Machine-learning estimates, not calculations

hexagonal GaN, F at an interstitial site neighboring a native N interstitial
functional: ML-estimated DFT-HSE06
remark: shallow levels aren't counted
transition level above valence band (+1/0): 1.12 eV